Estimates for ideal, clean interfaces

When an I4/mcm Zr2Si (211)/P-3m1 Ag2F (10-10) junction is calculated with ML-predicted r²SCAN+rVV10, the work of separation (WoS) is 3.21 J/m^2.
We ran ML-predicted r²SCAN+rVV10 on a Pm-3m LaCd (110)/R32 Ni3S2 (10-11) junction and found that its work of separation (WoS) is 2.15 J/m^2.